Machine-learning estimates, not calculations

According to estimated HSE06, the (Crᵢ–Liᵢ) defect complex in c-silicon (remark: shallow levels aren't counted) has a charge-state transition level (+2/+1) referenced to the VBM of 0.63 eV.
At the ML-estimated HSE06 level, the (Si_O–Feᵢ) defect complex in baddeleyite-type hafnia shows a pairing energy (Fermi level in the middle of the gap, positive if bound) of 1.35 eV.
According to ML-HSE06, Cd on Hf's site next to W on Hf's site in HfZrO4 (Pc) (an ordered alloy) has a pairing energy (neutral pair from neutral constituents, positive if bound) of 5.36 eV.
At the surrogate HSE06 level, the (Cl_C–Cl_C) defect complex in beta-silicon carbide shows a pairing energy (Cl_C⁺¹ + Cl_C⁺¹ ⇌ (Cl_C–Cl_C)⁺², positive if bound) of 0.23 eV.
According to ML-estimated HSE06, the (Br_O–F_O) defect complex in α-beryllium oxide (remark: shallow levels aren't counted) has a charge-state transition level (+2/0) referenced to the VBM of 6.67 eV.
At the estimated HSE06 level, the (B_In–B_In) defect complex in ZB indium phosphide shows a pairing energy (neutral pair from neutral constituents, positive if bound) of -0.24 eV.
At the ML-HSE06 level, O on N's site next to Sc on B's site in h-BN (P63/mmc) shows a pairing energy (O_N⁺¹ + Sc_B⁰ ⇌ (O_N–Sc_B)⁺¹, positive if bound) of 1.7 eV.
According to estimated HSE06, the (Y_Al–Zr_Al) defect complex in α-aluminum oxide (remark: shallow levels aren't counted) has a charge-state transition level (+2/+1) referenced to the VBM of 0.13 eV.